Approximate values: calculated results with some random noise added.

Note on Bi on Si's site next to Se on Si's site in diamond cubic Si (Fd-3m): association energy (neutral defects, energy cost of separating the pair) with approximate HSE06 is about 1.37 eV.
Modelling the V_Al–Sc_Al center in aluminum nitride (remark: Sc_Al–v_Al can rearrange into a lower defect; v_Al can rearrange into a lower defect) with approximate HSE06, one finds that the association energy (neutral defects, energy cost of separating the pair) is -0.20 eV.
The predicted association energy (neutral defects, energy cost of separating the pair) for the Bi_Ge–Al_Ge center in germanium, using approximate HSE06, is 0.96 eV.
Our approximate HSE06 estimate of the association energy (neutral defects, energy cost of separating the pair) for the Te_Si–Al_Si center in silicon is about 2.2 eV.
